All values below are estimates from a machine-learned model of what the named method would give, not calculations or measurements. Some random noise has been added.

The value we adopt for the ML-estimated HSE06 defect-pair binding energy (all species neutral, positive for attraction) of the Co-on-Zn substitution paired with an interstitial C atom at nearest-neighbour distance in zinc-blende ZnS is about 4.2 eV.
Result for zinc-blende InP containing substitutional Sn on the In site and one N atom in place of a host P atom as nearest neighbours, ML-estimated HSE06 level, pairing energy (isolated neutral defects minus neutral pair, positive if bound): about 0.5 eV.
Note on GeO2 (P3121) containing Au substituting for Ge and a vacancy left by a missing O atom as nearest neighbours: pair stabilization energy (energy saved by combining two neutral defects into a neutral complex) with ML-estimated HSE06 is 3.7 eV.
ML-estimated HSE06 puts the defect-defect binding energy for a vacant Zr site paired with the H-on-O substitution at nearest-neighbour distance in ZrSiO4 (remark: all defects neutral) at about 2.34 eV.
Question: For interstitial S adjacent to one Co atom in an interstitial position in SiGe (remark: all defects neutral), what is the pair binding energy in ML-estimated HSE06? Answer: 1.4 eV.
At the ML-estimated r2SCAN level, the segregation energy (energy change on moving the dopant from inside the semiconductor to its most stable interface site) for an extra Na atom between lattice sites at an interface site in the TiPt3/Ge(001) stack (remark: an idealized interface) is -0.9 eV.
